Predictions of a model fitted to DFT for possibly hypothetical materials.

compound  theory  remark  result
GaAsSb (31.25% Sb)/AlAsP (31.25% P) interface grown on GaAs(001)  ML-HSE06 with spin–orbit coupling  this method failed a lab check  conduction band offset ΔE_c (positive if lower in GaAs0.6875Sb0.3125) -0.15 eV
InAs/Al0.125Ga0.875As0.5P0.5 interface grown on GaAs(110)  ML-HSE06 with spin–orbit coupling  this method failed a lab check  conduction band offset ΔE_c (positive if lower in InAs) 0.81 eV
Ge0.90625Sn0.09375/AlAs0.9375Sb0.0625 on GaSb(001)  ML-HSE06 with spin–orbit coupling  this method failed a lab check  conduction band offset ΔE_c (positive if lower in Ge0.90625Sn0.09375) 0.63 eV
InGaN (12.5% In)/InGaN (18.75% In) interface grown on GaN(0001)  ML-HSE06 with spin–orbit coupling  this method failed a lab check  conduction band offset ΔE_c (positive if lower in In0.125Ga0.875N) -0.17 eV